Surrogate-model predictions for materials that may not exist:

compound  theory  result
TiO2(110) (P42/mnm)/monoclinic InNbO4(110) heterojunction, lattice match 2  ML-r2SCAN+rVV10 with HSE06 band edges  hole barrier from TiO2 into InNbO4 0.56 eV
orthorhombic PtO2(110)/cubic ZnSe(110) heterojunction  ML-r2SCAN+rVV10 with HSE06 band edges  hole barrier from PtO2 into ZnSe -0.41 eV
orthorhombic BaTiO3(100)/orthorhombic SrY2O4(001) heterojunction  ML-r2SCAN+rVV10 with HSE06 band edges  hole barrier from BaTiO3 into SrY2O4 0.04 eV
cubic RbF(100)/trigonal CaI2(0001) heterojunction  ML-r2SCAN+rVV10 with HSE06 band edges  hole barrier from RbF into CaI2 -0.63 eV
hexagonal CdS(11-20)/trigonal CaCd2As2(0001) heterojunction  ML-r2SCAN+rVV10 with HSE06 band edges  hole barrier from CdS into CaCd2As2 -1.40 eV
orthorhombic CsS(101)/rhombohedral Al2O3(0001) heterojunction, lattice match 2  ML-r2SCAN+rVV10 with HSE06 band edges  hole barrier from CsS into Al2O3 2.38 eV
Fm-3m KF(100) on Fdd2 Ba3P4(010)  ML-r2SCAN+rVV10 with HSE06 band edges  hole barrier from KF into Ba3P4 -5.54 eV
cubic ScF3(100)/orthorhombic Sr3Sn2O7(100) heterojunction  ML-r2SCAN+rVV10 with HSE06 band edges  hole barrier from ScF3 into Sr3Sn2O7 -2.85 eV
tetragonal Ba2PbO4(001)/orthorhombic MgSiN2(100) heterojunction  ML-r2SCAN+rVV10 with HSE06 band edges  hole barrier from Ba2PbO4 into MgSiN2 -1.14 eV
tetragonal LaCuOSe(100)/cubic ZnRh2O4(110) heterojunction  ML-r2SCAN+rVV10 with HSE06 band edges  hole barrier from LaCuOSe into ZnRh2O4 0.80 eV
monoclinic TiS3(001)/hexagonal InN(11-20) heterojunction  ML-r2SCAN+rVV10 with HSE06 band edges  hole barrier from TiS3 into InN 0.04 eV
cubic BaO(100)/hexagonal BN(0001) heterojunction  ML-r2SCAN+rVV10 with HSE06 band edges  hole barrier from BaO into BN 2.73 eV